ML-r2SCAN+D4 predicts that CsNaCaI₃Br in Pnma, no. 62 has a bulk modulus of 14.9 GPa.

ML-r2SCAN+rVV10 gives a-La₀.₈₅Nb₀.₁₅O₁.₆₅ (remark: a learned potential made the glass) a Young's modulus of 79 GPa.

ML-r2SCAN meta-GGA gives the (001) face of Zr-Pd-Sn compound Zr₄PdSn in P4/mcc, no. 124 a surface energy of 1.65 J/m2.

ML-r2SCAN+rVV10 gives a-Bi₀.₃₇Zr₀.₂₇Te₀.₂₂Pb₀.₁₄O₁.₆₈ (remark: a learned potential made the glass) a density of 6.82 g/cm³.

ML-r2SCAN meta-GGA predicts that Zr3Sc2Nb5B20 in P6/mmm has an estimated band gap of 0.00 eV.

ML-r2SCAN meta-GGA predicts that the (100) face of Ru-Zn compound Ru₄Zn₅ in I4/mmm, no. 139 has a work function of 4.21 eV.

an ML model of a dielectric-dependent hybrid with spin–orbit coupling gives the interface of Ba₀.₅Pb₀.₅Hf₀.₂₅Ti₀.₇₅O₃ with K₀.₅Na₀.₅Ta₀.₇₅Nb₀.₂₅O₃ (substrate: BiSc₀.₇₅In₀.₂₅O₃(001)) (remark: this method failed a lab check) an electron barrier from the first layer into the second of 0.08 eV.

ML-r2SCAN+D3 gives a-Ge₀.₁₉Sb₀.₁₅Se₀.₆₆ (remark: a learned potential made the glass) a formation energy of -0.18 eV/atom.